Estimated by a model fitted to DFT

ML-predicted HSE06 gives interstitial Cr next to interstitial Mn in c-Si (remark: shallow levels aren't counted) a ε(+2/+1) − E_V of 0.37 eV.

surrogate HSE06 gives Si on O's site next to interstitial Li in monoclinic ZrO2 in P21/c a neutral complex dissociation energy of 2.37 eV.

ML-estimated HSE06 predicts that Y on C's site next to interstitial Mn in 4H-SiC has a defect-pair binding energy for Y_C(+2) + Mn_i(+2) → Y_C–Mn_i(+4) of 0.05 eV.

ML-predicted HSE06 predicts that the V_O-N_i complex in HfO2 in Pca21 (remark: shallow levels aren't counted) has a +3/+1 thermodynamic level (from VBM) of 1.88 eV.

ML-predicted HSE06 predicts that a Na atom at an interstitial site beside a N atom at an interstitial site in diamond has a fixed-charge binding energy (q = +1) of 1.08 eV.

surrogate HSE06 gives B substituting for Al beside an Ag atom occupying an Al site in wurtzite AlN in P63mc a binding energy for E_F pinned at the valence band's top of 0.22 eV.

ML-HSE06 gives the 1NN complex of Si on the Al sublattice with B substituting for Al in sapphire (Al2O3) (remark: shallow levels aren't counted) a thermodynamic charge transition level (-1/-3) from the valence band of 7.51 eV.

ML-predicted HSE06 gives the Pd interstitial in charge state 0 in In2O3 (bixbyite) an activation energy for migration of 0.74 eV.